Learned estimates of DFT results for materials that may not exist:

[ML-DFT (r2SCAN)] LiTlS₂ (Fd-3m): atomic volume = 20.0 Å^3/atom
[ML-DFT (r2SCAN)] ScAu2Zn2Al2 (C2/m): electronic density of states at the Fermi level N(E_F) = 0.315 per eV per atom
[ML-r2SCAN+U+rVV10 shifted to the HSE06 gap] Mg₂Zn₃Ti₅O₁₅ (Cc): Δn(589 nm) = 0.093
[ML-HSE06 + spin-orbit coupling] Al₀.₄₃₇₅In₀.₅₆₂₅P/In₀.₀₆₂₅Al₀.₆₂₅Ga₀.₃₁₂₅As, strained to GaAs (001): estimated band gap E_g of the second layer = 1.92 eV